Machine-learning estimates, not calculations

Within ML-r2SCAN+rVV10, the rock-salt TbTe(100)/orthorhombic Cu3Sn(021) interface is found to have an ideal work of separation of 1.2 J/m².
the D03 LaMg3(100)/tetragonal ZrSiS(001) interface was studied in ML-r2SCAN+rVV10, where its ideal work of separation equals 1.3 J/m².
Within ML-r2SCAN+rVV10, the hexagonal HfB2(10-11)/trigonal Hf2N2S(0001) interface (remark: this method failed a lab check: work of separation) is found to have an ideal work of separation of 2 J/m².
Within ML-r2SCAN+rVV10, the cubic TaN(100)/tetragonal TiAl(001) interface is found to have an ideal work of separation of 4 J/m².
the orthorhombic TiSi(001)/hexagonal SrAg5(11-21) interface was studied in ML-r2SCAN+rVV10, where its ideal work of separation equals 1.9 J/m².
Within ML-r2SCAN+rVV10, the tetragonal CuGaSe2(110)/rhombohedral SmSI(0001) interface is found to have an ideal work of separation of 0.2 J/m².
Within ML-r2SCAN+rVV10, P-31m CdAs2O6(10-11) on F-43m InSb(110) is found to have an ideal work of separation of 0.7 J/m².
Within ML-r2SCAN+rVV10, the cubic SrPd2(111)/tetragonal FePt(101) interface is found to have an ideal work of separation of 2.4 J/m².
the fcc Co(111)/hexagonal Ti5Si3(10-11) interface was studied in ML-r2SCAN+rVV10, where its ideal work of separation equals 4.1 J/m².
Pm-3m CoGa(110) on P-3m1 Ta2C(01-11) was studied in ML-r2SCAN+rVV10, where its ideal work of separation equals 3.4 J/m².
Within ML-r2SCAN+rVV10, the L12 ScRh3(111)/rhombohedral Ba2PCl(0001) interface (remark: this method failed a lab check: work of separation) is found to have an ideal work of separation of 0.8 J/m².
Within ML-r2SCAN+rVV10, the cubic HfB12(111)/B2 YAg(111) interface is found to have an ideal work of separation of 3.8 J/m².
Within ML-r2SCAN+rVV10, C2/m MgV2O6(001) on Pnma Ca2Ge(001) is found to have an ideal work of separation of 1.6 J/m².
Pa-3 PdSb2(100) on P4/mmm TiAl(001) was studied in ML-r2SCAN+rVV10, where its ideal work of separation equals 3.1 J/m².
Within ML-r2SCAN+rVV10, the antiperovskite Ti3AlN(110)/cubic ZrRu(110) interface is found to have an ideal work of separation of 4.2 J/m².
Within ML-r2SCAN+rVV10, the cubic NdSe(100)/tetragonal Ni3P(110) interface is found to have an ideal work of separation of 2 J/m².
the bcc Cs(100)/orthorhombic CaCl2(110) interface was studied in ML-r2SCAN+rVV10 (remark: this method failed a lab check: work of separation), where its ideal work of separation equals 0.3 J/m².
the tetragonal CdSiAs2(101)/cubic KTaO3(110) interface was studied in ML-r2SCAN+rVV10, where its ideal work of separation equals 0.7 J/m².
P42/mnm IrO2(110) on P4/nmm LiOH(001) was studied in ML-r2SCAN+rVV10 (remark: this method failed a lab check: work of separation), where its ideal work of separation equals 0.5 J/m².
Within ML-r2SCAN+rVV10, the hexagonal YGa2(0001)/cubic ZnSe(111)A interface (remark: this method failed a lab check: work of separation) is found to have an ideal work of separation of 2 J/m².
Within ML-r2SCAN+rVV10, the hexagonal Ti2InN(0001)/monoclinic Gd3BiO3(20-1) interface (remark: this method failed a lab check: work of separation) is found to have an ideal work of separation of 3 J/m².
Within ML-r2SCAN+rVV10, the CsCl-type NdHg(111)/cubic MgAg(100) interface is found to have an ideal work of separation of 1.7 J/m².
Within ML-r2SCAN+rVV10, Bi(0001) on Si2N2O(010) (remark: this method failed its lab check) is found to have an ideal work of separation of 0.4 J/m².
the C40 NbGe2(10-10)/cubic Mo3Ga(100) interface was studied in ML-r2SCAN+rVV10, where its ideal work of separation equals 4.4 J/m².
the rhombohedral Y2C(0001)/hexagonal Sm(0001) interface was studied in ML-r2SCAN+rVV10, where its ideal work of separation equals 2 J/m².
the fcc Co(100)/orthorhombic NaAlF4(010) interface was studied in ML-r2SCAN+rVV10 (remark: this method failed a lab check: work of separation), where its ideal work of separation equals 0.2 J/m².
the cubic Cu3Au(111)/L12 VIr3(111) interface was studied in ML-r2SCAN+rVV10, where its ideal work of separation equals 4.3 J/m².
Within ML-r2SCAN+rVV10, the CaCu5-type ThIr5(0001)/B2 ErMg(110) interface is found to have an ideal work of separation of 4.8 J/m².
Within ML-r2SCAN+rVV10, the cubic MgAu(110)/cubic Ca3SnO(100) interface (remark: this method failed a lab check: work of separation) is found to have an ideal work of separation of 1.1 J/m².
Within ML-r2SCAN+rVV10, R32 Ni3S2(10-11) on I-42d CuGaSe2(110) (remark: this method failed a lab check: work of separation) is found to have an ideal work of separation of 0.7 J/m².
Within ML-r2SCAN+rVV10, the β-Ta2N(11-2-1)/Heusler Co2MnSn(110) interface is found to have an ideal work of separation of 3.8 J/m².
Within ML-r2SCAN+rVV10, the TiSi2(010) [Fddd]/orthorhombic CaBr2(100) interface (remark: this method failed a lab check: work of separation) is found to have an ideal work of separation of 0.6 J/m².